Machine-learning estimates for real and hypothetical materials:

monoclinic Na2Ag5Zn5 [No. 12]
functional: ML-DFT (r2SCAN)
estimated band gap: 0.0 eV

a-La36.4Al3.6O60
functional: ML-r²SCAN+rVV10
remark: a learned potential made the glass
Young's modulus: 79 GPa

monoclinic KHfS2F [No. 11], Ba atom occupying a K lattice site (Ba_K), optimal growth conditions for forming the defect
functional: ML-r²SCAN with HSE06 band edges
remark: further charges may be stable
formation energy with Fermi level in mid gap: -0.9 eV

fcc Pt(100)/rhombohedral LaAlO3(0001) stack
functional: ML-r²SCAN+rVV10 with HSE06 band edges
remark: this method failed a lab check
electron barrier: 2.2 eV

P [Cmce], dilute Y solute
functional: ML-r²SCAN+rVV10
heat of solution from its element: -1.3 eV

rhombohedral KPrO2(0001) covered by trigonal Ge2Sb2Te5(0001)
functional: ML-r²SCAN+rVV10 with HSE06 band edges
remark: 4f levels left out
valence offset (film less substrate): 0.3 eV

orthorhombic Ga8Sn12I15N9Cl6 [No. 25]
functional: ML-r²SCAN, without spin-orbit coupling, over all directions
electron effective mass: 0.5 electron masses

orthorhombic La8CoRhN4 [No. 63]
functional: ML-DFT (r2SCAN)
plasma frequency: 2.2 eV

monoclinic BaYAgS3 [No. 12]
functional: ML-r²SCAN and r²SCAN+rVV10
static dielectric constant: 16

YAlO3(010) with an In(101) overlayer
functional: ML-r²SCAN+rVV10 with HSE06 band edges
electron barrier: 3.5 eV

monoclinic NpO2(IO3) [No. 8], (1 0 3) surface, from the bulk band edges
functional: ML-hybrid DFT (HSE06)
ionization energy: 7.7 eV

monoclinic Cu2(SO4)3 [No. 15], vacancy on the O sublattice (V_O), optimal growth conditions for forming the defect
functional: ML-r²SCAN with HSE06 band edges
remark: further charges may be stable
formation energy with Fermi level in mid gap: 0.5 eV

hexagonal WC(10-11) on tetragonal Mo5Si3(110)
functional: ML-r²SCAN+rVV10
remark: this method failed a lab check
work of separation: 4.9 J/m²

triclinic Ta2NiO4Se2 [No. 2]
functional: ML-DFT (r2SCAN)
electron effective mass: 1.1 electron masses

monoclinic Li3W4O4(PO4)5(3 1 -2) surface [No. 9]
functional: ML-r²SCAN+U
surface energy: 0.8 J/m²

orthorhombic Y12In5Ga15Rh4 [No. 44]
functional: ML-DFT (r2SCAN)
formation energy: -0.8 eV per atom

rhombohedral BiAlO3(11-20) covered by tetragonal InGaAs2(112) [zincblende (110)]
functional: ML-r²SCAN+rVV10 with HSE06 band edges
valence offset (film less substrate): 2.6 eV

CaNi3Si [Cmcm]
functional: ML-DFT (r2SCAN)
plasma frequency: 3.5 eV

monoclinic BaZrGeO5 [No. 15], single Ge ↔ Zr site swap, charge: 0
functional: ML-DFT (r2SCAN)
energy to exchange two nearby atoms: 1.7 eV

rhombohedral ordered In1.5Al0.5O3 [No. 148], C atom occupying an O lattice site (C_O)
functional: ML-hybrid DFT (HSE06)
remark: further charges may be stable
transition level above valence band (+1/0): 2.7 eV

LiBeP [P4/nmm], O on P's site
functional: ML-hybrid DFT (HSE06)
remark: further charges may be stable
transition level above valence band (+1/0): 1.7 eV

Pd2IrBi2Sb [Amm2]
functional: ML-r²SCAN+rVV10
formation energy: -0.2 eV per atom

hexagonal TeOsAlH2(10-14) surface [No. 194]
functional: an ML model of the study of adsorption in HSE06+D4 (starting from r²SCAN's structures)
adsorption energy of H by HSE06+D4: -0.5 eV

YPdAu [Cmcm], (150) surface
functional: an ML model of the study of adsorption in HSE06+D4 (starting from r²SCAN's structures)
adsorption energy of C by HSE06+D4: 3.5 eV